Learned estimates of DFT results for known or invented materials:

LuScFeSnC [Cm]; ML-r2SCAN meta-GGA; plasma frequency 2.1 eV
Y4As2PSe [P-43m]; ML-r2SCAN meta-GGA; plasma frequency 3.8 eV